{"formula": "Na₃TaN₄(111) slab", "sg": "Pm-3m", "xc": "ML-PBEsol", "surface energy [J/m²]": 0.50}
{"formula": "Na₂O (110) covered by Rb₂PtS₂ (011)", "xc": "ML-r2SCAN+rVV10 with HSE06 band edges", "valence offset (film less substrate) [eV]": 0.96}
{"formula": "UAl₄", "sg": "Imma", "xc": "ML-r2SCAN, quasi-harmonic to first order", "mean linear thermal expansion at 300 K by r2SCAN [10⁻⁶/K]": 12.3}
{"formula": "Si₁₋ₓSnₓ (x = 0.125)–Si₁₋ₓGeₓ (x = 0.875) heterointerface (substrate: Ge(001))", "xc": "ML-HSE06 + SOC", "remark": "this method failed a lab check", "electron barrier from the first layer into the second [eV]": 0.51}